Approximate values: calculated results with some random noise added.

In the approximate HSE06 description of interstitial N next to interstitial N in 4H-SiC (P63mc) (remark: N_i can rearrange into a lower defect), the complex binding energy (energy released on pairing) for neutral pair from neutral constituents is 2.33 eV.
For the complex binding energy (energy released on pairing) for neutral pair from neutral constituents of Nb on W's site next to a vacancy of Se in 2H-WSe2 (P63/mmc), approximate HSE06 yields -0.04 eV.
In approximate HSE06, the complex binding energy (energy released on pairing) for neutral pair from neutral constituents associated with Al on a lattice site paired with a H interstitial (Al_C–H_i) in cubic diamond (C) is about 3.2 eV.
The predicted complex binding energy (energy released on pairing) for neutral pair from neutral constituents for a substitutional Sn impurity at the In site paired with a H interstitial (Sn_In–H_i) in InP, using approximate HSE06, is about 1.24 eV.
For a substitutional Al impurity at the Hf site paired with the O vacancy (Al_Hf–V_O) in HfZrO4 (Pc, compositionally ordered alloy), the complex binding energy (energy released on pairing) for neutral pair from neutral constituents expected from approximate HSE06 is about 3.8 eV.
For Te on a lattice site paired with a C interstitial (Te_Si–C_i) in Si (remark: the host may rearrange around Te_Si–C_i(0)), the complex binding energy (energy released on pairing) for neutral pair from neutral constituents at the approximate HSE06 level of theory is about 1.45 eV.
